# Values estimated by a neural network for materials that may not exist (not simulated directly)

With ML-r2SCAN+U, we obtain for tetragonal Ba<sub>3</sub>Co<sub>2</sub>MoO<sub>9</sub> in I-42m, No. 121 a CBM effective mass of 5 m0.
Calculations on the (0001) surface of ZnAl2Se4 in P-3m1 with ML-r2SCAN+rVV10 yield a valence band maximum below the vacuum level of 4.8 eV.
With ML-r2SCAN meta-GGA, we obtain for monoclinic Sr<sub>3</sub>MoO<sub>6</sub> in P2<sub>1</sub>/c, No. 14 (temperature: 300) a direction-averaged phonon thermal conductivity of the isotopically pure crystal at 300 K from the Boltzmann transport equation with r2SCAN of 1.6 W/m·K.
With ML-G0W0 with spin-orbit coupling, we obtain for Gd4P3F3 in R-3m a predicted bandgap energy of 1.1 eV.
With ML-r2SCAN meta-GGA, we obtain for tetragonal Sr<sub>3</sub>Y<sub>3</sub>Ge<sub>4</sub>O<sub>8</sub> in P4<sub>2</sub>mc, No. 105 a bulk modulus K of 85 GPa.
With ML-r2SCAN meta-GGA, we obtain for rhombohedral Cs<sub>5</sub>Nb<sub>6</sub>Br<sub>3</sub>O<sub>23</sub> in R3m, No. 160 a hole effective mass m<sub>h</sub>* of 6 m0.
With ML-r2SCAN+rVV10 with HSE06 band edges, we obtain for cubic YMg(100) on scheelite-type CaWO<sub>4</sub>(001), fit 2 (remark: this method failed a lab check) a Schottky barrier Φ<sub>n</sub> of 0.6 eV.
Calculations on the monoclinic Ac<sub>2</sub>CaTe<sub>4</sub> (001) surface in C2/m, No. 12 with ML-r2SCAN+rVV10 yield a surface formation energy of 0.4 J/m^2.